A fitted model's guesses for possibly hypothetical materials:

With ML-r²SCAN, we obtain for Ir$_{10}$Pt$_{5}$Rh$_{3}$ (Amm2, orthorhombic) an interband imaginary permittivity ε″ at 5 eV of 5.17.
Calculations on Nb$_{3}$Al$_{12}$V$_{3}$Fe$_{10}$Rh$_{4}$ (Cmmm, orthorhombic) with ML-r²SCAN yield an interband imaginary permittivity ε″ at 5 eV of 9.1.
With ML-r²SCAN, we obtain for RhPd$_{5}$Sn$_{2}$ (Pbam, orthorhombic) an interband imaginary permittivity ε″ at 5 eV of 6.26.
With ML-r²SCAN, we obtain for NaNbTe₂ (No. 166) an interband imaginary permittivity ε″ at 5 eV of 9.6.
With ML-r²SCAN, we obtain for YAlB$_{14}$ (Imma, orthorhombic) an interband imaginary permittivity ε″ at 5 eV of 10.3.
With ML-r²SCAN, we obtain for YCoSi3 (I4mm) an interband imaginary permittivity ε″ at 5 eV of 11.7.
Calculations on La$_{5}$Cu$_{4}$V$_{4}$O$_{4}$Cl$_{2}$ (I4/mmm, tetragonal) with ML-r²SCAN yield an interband imaginary permittivity ε″ at 5 eV of 5.03.
With ML-r²SCAN, we obtain for Ca$_{2}$B$_{2}$Zn$_{3}$ (R-3m, rhombohedral) an interband imaginary permittivity ε″ at 5 eV of 4.80.